Learned estimates of DFT results for known or invented materials (not first-principles results).

C2CoTa3 in P63/mmc, hexagonal | ML-r2SCAN | resistivity at 300 K: 59 μΩ cm
As2Y in Cmcm, orthorhombic | ML-r2SCAN | resistivity at 300 K: 28.9 μΩ cm
Sc4Si2SbTe3Pt in P3m1 | ML-PBEsol with spin–orbit coupling | resistivity at 300 K: 49 μΩ cm
C6Ge2Ta12VW3 in Pmmn, orthorhombic | ML-r2SCAN | resistivity at 300 K: 45.5 μΩ cm
GeHfNi in P-62m, hexagonal | ML-PBEsol | resistivity at 300 K: 54 μΩ cm
Al3Pd2Y in P6/mmm, hexagonal | ML-PBEsol | resistivity at 300 K: 13.4 μΩ cm
Fe2Mo in Immm, orthorhombic | ML-PBEsol | resistivity at 300 K: 24.2 μΩ cm
Au2Co9Ga4Ge in P2/c, monoclinic | ML-PBEsol | resistivity at 300 K: 20.6 μΩ cm
IrNbNi2 in Pnnm, orthorhombic | ML-PBEsol | resistivity at 300 K: 26.2 μΩ cm
Mg2CrSn4Ir in R-3m | ML-PBEsol | resistivity at 300 K: 52 μΩ cm
Nb4FeCo in I422 | ML-r2SCAN | resistivity at 300 K: 84 μΩ cm
C3V4 in C2/m, monoclinic | ML-r2SCAN | resistivity at 300 K: 39.6 μΩ cm
CFeMo in P21/c, monoclinic | ML-PBEsol | resistivity at 300 K: 66 μΩ cm
B6Be4CeIr2W5 in P2/m, monoclinic | ML-r2SCAN | resistivity at 300 K: 39.7 μΩ cm
HfP2Ti in Pbcm, orthorhombic | ML-r2SCAN | resistivity at 300 K: 40.7 μΩ cm
Ba6PdSb2Sn4 in Im-3m, cubic | ML-PBEsol with spin–orbit coupling | resistivity at 300 K: 106 μΩ cm
Sc3Se2Te2 in C2/m, monoclinic | ML-r2SCAN | resistivity at 300 K: 40.8 μΩ cm
Hf2Zr2CN3 in R-3m | ML-r2SCAN | resistivity at 300 K: 16.2 μΩ cm
LuOSn in P4/mmm, tetragonal | ML-PBEsol | resistivity at 300 K: 18.9 μΩ cm
Eu6Ge11PmPt in I4/mmm, tetragonal | ML-r2SCAN | resistivity at 300 K: 107 μΩ cm
Ir2Sc3 in P-3m1, trigonal | ML-r2SCAN | resistivity at 300 K: 21.0 μΩ cm
LaNiSi3 in I4mm, tetragonal | ML-r2SCAN | resistivity at 300 K: 19.4 μΩ cm
CaMo2Sn2 in P42/mmc | ML-r2SCAN | resistivity at 300 K: 85 μΩ cm
DyN2Ti3 in C2/m, monoclinic | ML-r2SCAN | resistivity at 300 K: 69 μΩ cm